* monolayer GaSe/Ti2CCl2: ML-r2SCAN+rVV10 unrelaxed work of separation 0.23 J/m²
* Ag6Ba2Ga3 (space group P-62m): ML-DFT (r2SCAN) bulk modulus 53 GPa
* PTiW (space group C222): ML-DFT (r2SCAN) shear modulus 122 GPa
* (112) LaPdPtSi2 surface (space group I4mm): ML-DFT (r2SCAN) surface energy 1.29 J/m2
* BiNF3 (space group C2/c): ML-hybrid DFT (HSE06) electronic permittivity 2.54
* Ti3Cu2AuAl3 (space group P4mm): ML-DFT (r2SCAN) shear modulus 68 GPa
* Sc (space group Pm-3n), isolated Ni impurity: ML-DFT (r2SCAN) heat of solution from its element -0.14 eV
* AgO5SmU (space group P2_12_12_1): ML-DFT (r2SCAN) bulk modulus 104 GPa
* Ge7MnS8 (space group R3m): ML-G0W0 with spin-orbit coupling estimated band gap 1.48 eV
* InLa3Se6 (space group P2_12_12), neutral missing Se atom (v_Se), μ_Se at the Se-rich limit: ML-HSE06+D3 formation energy 2.05 eV
* Ga2Te5 (space group Cmc2_1), As replacing Te (As_Te): ML-r2SCAN+rVV10 with HSE06 band edges (remark: further charges may be stable) transition level above valence band (0/-1) 0.06 eV
* InS4SrY (space group P4_122): ML-r2SCAN+rVV10 estimated band gap 1.70 eV
* PbTiO3/AgNbO3 on KNbO3(001): an ML model of a dielectric-dependent hybrid+SOC (remark: this method failed a lab check) electron barrier from the first layer into the second -0.44 eV
* amorphous Si92La8 oxynitride with 18% N: ML-DFT (r2SCAN) (remark: a learned potential made the glass) estimated gap with tail states 3.59 eV
* TiNi3B2 (space group P6/mmm): ML-DFT (r2SCAN) plasma frequency 4.73 eV
* BBaF2GaO3 (space group P6_3/m), Be replacing B (Be_B): ML-hybrid DFT (HSE06) (remark: further charges may be stable) transition level above valence band (0/-1) 1.44 eV
* V2WO8 (space group C2/m): ML-DFT (r2SCAN) shear modulus 55 GPa
* Sr3Al2Zn2Ag2Pt3 (space group P4/mmm): ML-DFT (r2SCAN) plasma frequency 4.35 eV
* (10-12) ordered Hf0.625Zr0.375 surface (space group P6_3/mcm): ML-DFT (r2SCAN) surface energy 1.94 J/m2
* amorphous Cu66Nb25Co9: ML-DFT (r2SCAN) (remark: a learned potential made the glass; the modulus is about 15% above a fully relaxed glass's) Young's modulus 109 GPa
* Pb(111) on CaMoO4(001) (scheelite structure): ML-r2SCAN+rVV10 (remark: this method failed a lab check) work of separation 0.32 J/m²
* monolayer MoSSe (S side down)/Au (100): ML-r2SCAN+rVV10 unrelaxed work of separation 0.76 J/m²
* La3PSe3 (space group R3c): ML-DFT (r2SCAN) formation energy -2.22 eV/atom
* Mn3Mg gate electrode on amorphous ZrO2: ML-DFT (r2SCAN) (remark: a learned potential made the glass) unrelaxed work of separation 2.19 J/m²